La$_{13}$N$_{12}$F$_{3}$ (I4/m, tetragonal) | ML-r²SCAN+rVV10 | density ρ: 6.62 g/cm3
Ba$_{5}$P$_{3}$F (Pnma, orthorhombic) | ML-r²SCAN+rVV10 | density ρ: 4.60 g/cm3
YNb$_{3}$O$_{6}$ (P6$_{3}$/mcm, hexagonal) | ML-DFT-r2SCAN | density ρ: 6.19 g/cm3
Cs$_{3}$YBi$_{2}$S$_{6}$ (C2/m, monoclinic) | ML-r²SCAN+rVV10 | density ρ: 5.14 g/cm3